Estimated by a model fitted to DFT

Compound; Theory; Remark; Result
rock-salt ThGe(100)/FeSi-type PdGa(100); ML-predicted r2SCAN+rVV10; -; work of interfacial separation 2.01 J m-2
hafnium(0001)/Ta-ended tantalum diboride (0001) interface; ML-predicted r2SCAN+rVV10; this method has passed no lab check, and failed one on pairs that react; work of separation (WoS) 4.8 J m-2